Approximate values from a learned model for real and hypothetical materials

1. Pmn21 Ag3AsS4(010) on Fm-3m LiF(100), fit 2: ML-r2SCAN+rVV10 with HSE06 band edges conduction band discontinuity ΔEc (positive if higher in Ag₃AsS₄) -5.64 eV
2. hexagonal MoSe₂(0001) covered by trigonal La₂O₂Se(0001): ML-r2SCAN+rVV10 with HSE06 band edges conduction band discontinuity ΔEc (positive if higher in La₂O₂Se) 2.19 eV
3. hexagonal LaBr₃(101̄0) covered by tetragonal InGaP₂(112) [zincblende (110)]: ML-r2SCAN+rVV10 with HSE06 band edges conduction band discontinuity ΔEc (positive if higher in InGaP₂) -0.50 eV
4. zinc-blende ZnTe(100) covered by α-Zn₂SiO₄(213̄1): ML-r2SCAN+rVV10 with HSE06 band edges conduction band discontinuity ΔEc (positive if higher in Zn₂SiO₄) 0.10 eV
5. ferroelectric orthorhombic HfO₂(110) covered by antiperovskite Na₃OCl(100), lattice match 2: ML-r2SCAN+rVV10 with HSE06 band edges conduction band discontinuity ΔEc (positive if higher in Na₃OCl) -2.07 eV
6. cubic PtP₂(110) covered by orthorhombic TlF(100): ML-r2SCAN+rVV10 with HSE06 band edges conduction band discontinuity ΔEc (positive if higher in TlF) 0.58 eV
7. rhombohedral GeTe(112̄0) covered by orthorhombic Ba₂ZnSb₂(010): ML-r2SCAN+rVV10 with HSE06 band edges conduction band discontinuity ΔEc (positive if higher in Ba₂ZnSb₂) -0.05 eV
8. cubic GaP(110) covered by cubic CaSe(100): ML-r2SCAN+rVV10 with HSE06 band edges conduction band discontinuity ΔEc (positive if higher in CaSe) 0.28 eV